ML-r2SCAN with HSE06 band edges predicts that ZnO(0001) contacted by Hf2Au (remark: this method failed a lab check) has an electron barrier of -0.44 eV.

ML-hybrid DFT (HSE06) predicts that Ge7O11N2 (P1, #1) has a formation energy of -1.35 eV per atom.